Predictions of a model fitted to DFT for possibly hypothetical materials.

Ce₄Y₄S₃N₄O₃ (Pnnm), Y self-interstitial (Yᵢ); ML-r2SCAN with HSE06 band edges (remark: further charges may be stable); trap level Et − Ev (0/+): 1.37 eV
MgSn₇O₈ (Cm), O self-interstitial (Oᵢ); ML-HSE06 (remark: further charges may be stable); trap level Et − Ev (0/+): 0.26 eV
Ag₂ZnSiSe₄ (I4̄), Cl-for-Se substitution (Cl_Se); ML-DD-RSH-CAM (remark: further charges may be stable); trap level Et − Ev (0/+): 2.31 eV
C₁₀H₆O₂S₂ (P2₁/c), O self-interstitial (Oᵢ); ML-r2SCAN with HSE06 band edges (remark: further charges may be stable); trap level Et − Ev (0/+): 0.27 eV
Hf₃Sn₂Te₈ (C2/m), antisite Hf on the Sn sublattice (Hf_Sn); ML-HSE06 (remark: further charges may be stable); trap level Et − Ev (0/+): 0.64 eV
CN (P6₃mc), P-for-N substitution (P_N); ML-r2SCAN with HSE06 band edges (remark: further charges may be stable); trap level Et − Ev (0/+): 0.47 eV
anti-bixbyite Mg₃N₂, Al-for-Mg substitution (Al_Mg); ML-r2SCAN with HSE06 band edges (remark: further charges may be stable); trap level Et − Ev (0/+): 2.69 eV
CsNa2P11 (R32), Te on P's site; ML-HSE06 (remark: further charges may be stable); trap level Et − Ev (0/+): 1.47 eV
BaYScTe4 (Pnma), As on Te's site; ML-HSE06 (remark: further charges may be stable); trap level Et − Ev (0/+): 0.04 eV
ZrF₄ (P2₁/c), H interstitial (Hᵢ); ML-r2SCAN with HSE06 band edges (remark: further charges may be stable); trap level Et − Ev (0/+): 6.37 eV
K₃Rb₂Ac₅Te₅Se₅ (P1̄), Se self-interstitial (Seᵢ); ML-r2SCAN+rVV10 with HSE06 band edges (remark: further charges may be stable); trap level Et − Ev (0/+): 0.35 eV
SrAgPO4 (Cmcm), Cl on O's site; ML-r2SCAN with HSE06 band edges (remark: further charges may be stable); trap level Et − Ev (0/+): 2.93 eV